Estimates only: a machine-learned model predicted what each named method would give, and no value below is a calculation or measurement. Some random noise has been added.

Based on ML-predicted DFT (r2SCAN), the relaxed film-substrate work of separation for Au(111) bonded to Sr-ended orthorhombic perovskite-type SrHfO₃(101) with F at an areal density of 2.3 nm^-2 in between (remark: not checked against measurements) is estimated at 0.4 J m-2.
The interfacial work of separation that ML-predicted DFT (r2SCAN) assigns to Ca(111) on N-ended ε-Fe2N-type Ta₂N(11-21) with O at 0.62 monolayer coverage between them (remark: not checked against measurements) is 1.2 J m-2.
The predicted work of separation after relaxation for Pd(111)/ZrO₂(101) (tetragonal zirconia type) with 3/4 ML of F between film and substrate (remark: not checked against measurements), using ML-predicted DFT (r2SCAN), is about 1.5 J m-2.
If ML-predicted DFT (r2SCAN) is used for rock salt-type LiF(110) coated with Ir(001), with 4.5e14 atoms/cm² of F at the boundary (remark: not checked against measurements), the resulting separation energy per unit area (after relaxation, impurity kept on the side that minimizes the energy) is 0.8 J m-2.
For the Sn(100)/Si-ended 312 MAX-type Ti₃SiC₂(0001) interface after the addition of 0.80 ML of B (remark: this method has passed no lab check, and failed one on pairs that react), the interfacial work of separation expected from ML-predicted r2SCAN+rVV10 is about 1.3 J m-2.
